Estimates, from a fitted model

# ML-estimated band gap [eV]; ML-estimated atomic volume [Å³]; ML-estimated modulus of rigidity [GPa]
SrCoSO: 1.4 17.94 34
CaZn0.4C1.6N2: 5.4 17.65 15
PbCr0.9W0.1O4: 2.3 14.73 19
RbAg2TeS6: 2.0 25.4 11
LiAlS2: 4.8 19.69 23
Rb2Ga2S5: 3.0 26.9 12
NaZn2InS4: 3.1 22.6 19
Co2.77Ni0.23O4: 1.4 9.38 73